These calculated values have been blurred a little, so none is exact.

What does approximate r2SCAN+rVV10 with HSE06 band edges give for the VBO (phosphorene − MoS2) of a MoS2/phosphorene van der Waals heterostructure (remark: this method failed a lab check: barrier for holes)? 1.06 eV.
For a SnS2/phosphorene van der Waals heterostructure (remark: unreliable, as it has next to no gap; this method failed a lab check: barrier for holes), the approximate r2SCAN+rVV10 with HSE06 band edges VBO (phosphorene − SnS2) is 2.1 eV.
Next is a MgAl2Se4/Bi2Se3 van der Waals heterostructure (remark: unreliable, as it has next to no gap; this method failed a lab check: barrier for holes), where approximate r2SCAN+rVV10 with HSE06 band edges puts the VBO (Bi2Se3 − MgAl2Se4) at -0.98 eV.
According to approximate r2SCAN+rVV10 with HSE06 band edges, the VBO (In2Se3-tet − Bi2Te2Se) for Bi2Te2Se on In2Se3-tet (remark: this method failed a lab check: barrier for holes) equals 0.12 eV.
In this work, the VBO (ZrS2 − WTeSe) for a WTeSe/ZrS2 van der Waals heterostructure (remark: this method failed a lab check: barrier for holes) at the approximate r2SCAN+rVV10 with HSE06 band edges level is -1.48 eV.
In approximate r2SCAN+rVV10 with HSE06 band edges, the VBO (PtSeS − WTeS) associated with a WTeS/PtSeS van der Waals heterostructure (remark: this method failed a lab check: barrier for holes) is about -0.7 eV.
Here the VBO (SnS2 − BiOBr) for BiOBr on SnS2 (remark: this method failed a lab check: barrier for holes) is given by approximate r2SCAN+rVV10 with HSE06 band edges as 1.14 eV.
The short answer is that the approximate r2SCAN+rVV10 with HSE06 band edges VBO (BN − ScOBr) for a ScOBr/BN van der Waals heterostructure (remark: this method failed a lab check: barrier for holes) is about 1.3 eV.
Entry for a HfSe3/phosphorene van der Waals heterostructure (remark: this method failed a lab check: barrier for holes): approximate r2SCAN+rVV10 with HSE06 band edges VBO (phosphorene − HfSe3) = about 0.1 eV.
